Provenance: each value below was estimated by a machine-learned model emulating the named method, and none was calculated or measured. Some random noise has been added.

Surrogate HSE06 puts the neutral-interstitial binding energy for diamond cubic Si (Fd-3m) containing a single cobalt interstitial attached to the AlV cluster at 3.3 eV.
Method: surrogate HSE06; property: binding energy of the complex for neutral defects (energy released on pairing); structure: a vacancy of Ge next to interstitial Ta in diamond-cubic Ge (Fd-3m); value: 3.04 eV.
In this work, the incremental binding energy (separate cluster and interstitial minus the combined complex, all neutral) for an interstitial tantalum atom attached to a monovacancy with four C substituted in its first shell in diamond-cubic Ge (Fd-3m) at the surrogate HSE06 level is about 5.7 eV.
Property: E_b for neutral pair from neutral constituents (isolated defects minus complex); system: the Pt_Ge–B_i complex in α-Ge; surrogate HSE06 value: 2.2 eV.
For the $\mathrm{Li_{i}}$–$\mathrm{Pd_{i}}$ center in diamond cubic Si, the binding energy (positive if they attract) (between neutral defects) expected from surrogate HSE06 is 0.8 eV.
With the surrogate HSE06 functional, the sequential binding energy (energy with which the preformed neutral cluster holds one further neutral interstitial) for the defect in silicon-I made by adding hydrogen at an interstitial site to a vacancy with three Be on neighbouring lattice sites works out to 2.8 eV.
Surrogate HSE06 predicts the overall binding energy for the TeSe3V complex in diamond-cubic germanium (Fd-3m) (remark: all defects neutral) to be 8.48 eV.
For reference, the surrogate HSE06 binding energy of the complex (energy cost of separating the pair) for neutral defects for the platinum-cobalt pair (Pt_Ge–Co_i) in zinc-blende SiGe (ordered alloy phase) is 1.35 eV.
Surrogate HSE06 association energy for neutral defects (> 0 is attractive) for Au on Si's site next to Zr on Ge's site in zinc-blende SiGe (F-43m, an ordered alloy): 1.44 eV.
In the case of a pair made of a vanadium interstitial defect and a zinc interstitial defect in elemental silicon-I, the binding energy Eb (neutral defects, isolated defects minus complex) from surrogate HSE06 is 1.0 eV.
[surrogate HSE06] The association energy (neutral pair from neutral constituents, energy cost of separating the pair) for the platinum–manganese complex (Pt$_{\mathrm{i}}$–Mn$_{\mathrm{Si}}$) in Si-I is 3.1 eV.
Checked the surrogate HSE06 total association energy (energy released when the vacancy and all dopants come together, all species neutral) for a vacancy whose nearest neighbours include one P and two Be in elemental silicon (Si) and got about 4.5 eV.
For a monovacancy with two As substituted in its first shell in diamond cubic Si, we find the surrogate HSE06 cluster binding energy (isolated neutral vacancy and dopants minus the neutral cluster) to be 3.4 eV.
In the surrogate HSE06 description of Sr on Si's site next to interstitial Hf in zinc-blende SiGe (F-43m, an ordered alloy), the binding energy Eb for neutral defects (isolated defects minus complex) is about 2.6 eV.
With surrogate HSE06, the association energy for neutral defects (positive = bound) for the B_{Ge}-Co_{Ge} associate in Ge is 0.3 eV.
